Learned estimates of DFT results for known or invented materials (not simulated directly)

ML-r2SCAN+rVV10 run on Al2SiSe (space group I-42d, no. 122), at 300 K finished: monoisotopic lattice thermal conductivity = 20 W/m-K